Surrogate-model predictions

| Crystal | Space group | System | Method | Remark | Result |
|---|---|---|---|---|---|
| Cu2O | Pn-3m | nearest-neighbor pair of a C_O substitution and carbon replacing an oxygen atom | estimated HSE06 | - | complex binding energy for total charge -2 0.35 eV |
| Al2O3 | R-3c | interstitial S atom with charge 0, corundum | ML-predicted r2SCAN | - | migration barrier 1.49 eV |
| fluorite CaF2 | - | N_F-O_F complex | ML-HSE06 | shallow levels aren't counted | transition level above valence band (+4/+3) 0.54 eV |
| zinc-blende GaAs | F-43m | interstitial Co next to interstitial Cu | surrogate HSE06 | - | energy released by the reaction Co_i(+1) + Cu_i(-1) → Co_i–Cu_i(0) 0.69 eV |